Properties predicted by machine learning for possibly hypothetical materials.

| Formula | Functional | Remark | Valence offset (film less substrate) [eV] |
|---|---|---|---|
| Fm-3m CaO(100) on Fm-3m Cs2TeCl6(110) | ML-r²SCAN+rVV10 with HSE06 band edges | - | 1.56 |
| CdF2(111)/Rb2SnCl6(111) interface | ML-r²SCAN+rVV10 with HSE06 band edges | - | -1.33 |
| ZnTe(100)/PtS(100) interface | ML-r²SCAN+rVV10 with HSE06 band edges | - | 0.10 |
| RbHoS2(10-14)/Si(110) interface | ML-r²SCAN+rVV10 with HSE06 band edges | 4f levels left out | -1.77 |